Machine-learning estimates, not calculations

crystal, theory, remark, work of separation [J m⁻²]
CsCl-type VTc(110) on bcc Cs(100), ML-predicted r2SCAN+rVV10, -, 1.1
hexagonal ZnO(10-10) on orthorhombic GdScO3(110), ML-predicted r2SCAN+rVV10, -, 1.51
Pb(001) on LaGaO3(010) (orthorhombic perovskite structure), ML-predicted r2SCAN+rVV10, this method failed a lab check: a work of adhesion's change between two substrates, 1.18
ferroelectric orthorhombic HfO2(110) on cubic pyrochlore Ca2Nb2O7(110), ML-predicted r2SCAN+rVV10, -, 1.68
Pm-3m YPt3(100) on Pbcn FeAl3Si2(001), ML-predicted r2SCAN+rVV10, -, 5.32
Fd-3m NdPt2(110) on Fd-3m La2Hf2O7(110), ML-predicted r2SCAN+rVV10, this method failed a lab check: work of separation, 1.33
tetragonal Sn(100) on CuAu-I-type MnPt(110), ML-predicted r2SCAN+rVV10, -, 2.4
interface between Au(001) and Ti-terminated TiB2(0001), ML-predicted r2SCAN+rVV10, "this method has passed no lab check, and failed one on pairs that react", 4.43